# Estimates from a network trained on simulations

With ML-r2SCAN+rVV10 with HSE06 band edges, we obtain for SrO2(001)/cubic SrZrO3(100) a valence band lineup (film measured from the substrate) of -0.02 eV.